# Output of a DFT surrogate for known or invented materials (not first-principles results)

ML-DFT (r2SCAN) run on triclinic Al₃H₄InSe₈ in P1̄ finished: distance to the next conduction band = 0.3 eV
ML-r2SCAN+rVV10 run on spinel CdLa₂Se₄ finished: distance to the next conduction band = 1.1 eV
ML-r2SCAN+rVV10 run on orthorhombic NaCaAlAs₂ (sodium calcium aluminum arsenide) in Cmc2₁ finished: distance to the next conduction band = 0.5 eV
ML-DFT (r2SCAN) run on trigonal RbInCr₂O₈ (rubidium indium chromium oxide) in P3̄m1 finished: distance to the next conduction band = 0.0 eV